Estimates from a network trained on simulations for possibly hypothetical materials.

When TmPtCuGe2 (I-4m2) is calculated with ML-DFT (r2SCAN), the incompressibility is 131 GPa.

When Ca3B2As4 (R-3m) is calculated with ML-DFT (r2SCAN), the incompressibility is 48.2 GPa.

When Y5Mn2C7 (Cmmm) is calculated with ML-r²SCAN+rVV10, the incompressibility is 119 GPa.

When Ti3Nb4ZnGeB4 (P-6m2) is calculated with ML-DFT (r2SCAN), the incompressibility is 183 GPa.